Estimates from a network trained on simulations for possibly hypothetical materials (not simulated directly):

Q: What does ML-HSE give for the (210) surface of SrSO4 in Pnma (from the bulk band edges)?
A: The electron affinity is 0.75 eV.

Q: What does ML-r²SCAN give for the (001) surface of Sr2FeTaO6 in C2/m (from the bulk band edges)?
A: The electron affinity is 2.08 eV.

Q: What does ML-r²SCAN+rVV10 give for the (211) MgBeS2 surface in No. 122 (from the bulk band edges)?
A: The electron affinity is 3.02 eV.

Q: What does ML-HSE give for the (10-1) Zn2Sn2SbAs3 surface in No. 5 (from the bulk band edges)?
A: The electron affinity is 4.46 eV.

Q: What does ML-r²SCAN give for the (001) stannite Ag2CdSnS4 surface (from the bulk band edges)?
A: The electron affinity is 4.70 eV.

Q: What does ML-r²SCAN give for the (0001) Ba2MgB6Se12 surface in No. 148 (from the bulk band edges)?
A: The electron affinity is 3.34 eV.

Task: estimate the ML-r²SCAN result for the (110) Zn2AlO2N surface in No. 36 (from the bulk band edges).
Answer: electron affinity 3.85 eV

Task: estimate the ML-HSE result for the (21-34) ScBi3SeO7 surface in No. 148 (from the bulk band edges).
Answer: electron affinity 2.42 eV

Task: estimate the ML-r²SCAN+rVV10 result for the (001) Ga2AsP surface in No. 122 (from the bulk band edges).
Answer: electron affinity 3.27 eV

Q: What does ML-HSE give for the (001) Sr3WN4 surface in No. 15 (from the bulk band edges)?
A: The electron affinity is 0.63 eV.

Q: What does ML-HSE give for the (110) Cs3Sn2BAs6 surface in No. 1 (from the bulk band edges)?
A: The electron affinity is 1.96 eV.

Task: estimate the ML-HSE result for the (210) Mg4(CN2)N2 surface in No. 62 (from the bulk band edges).
Answer: electron affinity 1.58 eV

Task: estimate the ML-HSE result for the (0001) surface of Ba9Zr8SnO27 in P-31m (from the bulk band edges).
Answer: electron affinity 0.17 eV

Q: What does ML-r²SCAN+rVV10 give for the (110) surface of SrCu2GeSe4 in Ama2 (from the bulk band edges)?
A: The electron affinity is 4.05 eV.

Task: estimate the ML-r²SCAN result for the (110) ZnCo4O7 surface in No. 15 (from the bulk band edges).
Answer: electron affinity 4.79 eV

Q: What does ML-r²SCAN+rVV10 give for the (310) surface of NH4GaF4 in I4/mcm (from the bulk band edges)?
A: The electron affinity is 2.80 eV.

Q: What does ML-HSE give for the (102) Al2BiSb surface in No. 122 (from the bulk band edges)?
A: The electron affinity is 3.59 eV.

Q: What does ML-HSE give for the (111) KRb3PbO4 surface in No. 2 (from the bulk band edges)?
A: The electron affinity is 1.19 eV.

Q: What does ML-r²SCAN give for the (010) Ga2Te3 surface in No. 9 (from the bulk band edges)?
A: The electron affinity is 4.07 eV.

Task: estimate the ML-r²SCAN+U result for the (320) surface of SrCaAgF5 in Pna21 (from the bulk band edges).
Answer: electron affinity 2.70 eV

Task: estimate the ML-r²SCAN+rVV10 result for the (001) C7H7NO5U surface in No. 2 (from the bulk band edges).
Answer: electron affinity 3.76 eV

Task: estimate the ML-HSE result for the (11-20) HfCN2 surface in No. 167 (from the bulk band edges).
Answer: electron affinity 2.91 eV

Q: What does ML-HSE give for the (10-14) surface of Zn2P2At6 in R-3 (from the bulk band edges)?
A: The electron affinity is 3.87 eV.

Q: What does ML-r²SCAN give for the (112) Ca3Zr2O7 surface in No. 139 (from the bulk band edges)?
A: The electron affinity is 1.51 eV.